Machine-learning estimates, not calculations

{"formula": "cubic scandium sesquioxide", "sg": "Ia-3", "case": "N substituting for O neighboring Na substituting for Sc", "xc": "ML-HSE06", "binding energy (positive if they attract) (between neutral defects) [eV]": 3.25}
{"formula": "α-quartz GeO2", "sg": "P3_121, #152", "case": "N–I complex (N(O)–I(O))", "xc": "ML-HSE06", "binding energy (positive if they attract) (between neutral defects) [eV]": 2.72}
{"formula": "monoclinic HfZrO4", "sg": "Pc, #7", "case": "Zn–P complex (Zn(Hf)–P(O)), long-range-ordered alloy", "xc": "ML-estimated HSE06", "binding energy (positive if they attract) (P_O(+7) + Zn_Hf(-1) → P_O–Zn_Hf(+6)) [eV]": 3.43}
{"formula": "wurtzite BeO", "sg": "P63mc", "case": "F on O's site next to S on O's site", "xc": "ML-estimated HSE06", "binding energy (positive if they attract) (F_O(-1) + S_O(0) → F_O–S_O(-1)) [eV]": 0.85}
{"formula": "alpha-quartz SiO2", "sg": "P3221", "case": "Cd on Si's site next to a vacancy of O", "xc": "ML-HSE06", "binding energy (positive if they attract) (Cd_Si(-1) + v_O(0) → Cd_Si–v_O(-1)) [eV]": 3.51}
{"formula": "baddeleyite-type HfO2", "case": "Mn–Si complex (Mn(i)–Si(Hf))", "xc": "ML-estimated HSE06", "binding energy (positive if they attract) (Si_Hf(0) + Mn_i(-1) → Si_Hf–Mn_i(-1)) [eV]": 1.51}
{"formula": "bixbyite In2O3", "case": "W–S complex (W(In)–S(O))", "xc": "ML-estimated HSE06", "binding energy (positive if they attract) (between neutral defects) [eV]": -0.03}
{"formula": "tetragonal SnO", "case": "F–Co complex (F(i)–Co(i))", "xc": "ML-estimated HSE06", "binding energy (positive if they attract) (Fermi level at the conduction band's bottom) [eV]": 0.55}